Surrogate-model predictions

[surrogate DFT-r2SCAN] bixbyite scandium sesquioxide (Ia-3, cubic), vanadium hopping between interstitial positions, q=+3: migration barrier = 1.68 eV